Estimates, from a fitted model

Re: ML-estimated relative permittivity of AlErSb2O8
It's 12.7.
In addition, the ML-estimated static dielectric constant of NaF2CSCl3O4 is 3.74.